Estimates for ideal, clean interfaces

film of Zr2Si (211) [I4/mcm] on Ag2F (10-10) [P-3m1]; ML-r2SCAN+rVV10; work per unit area to separate the interface into two free surfaces: 3.21 J m⁻²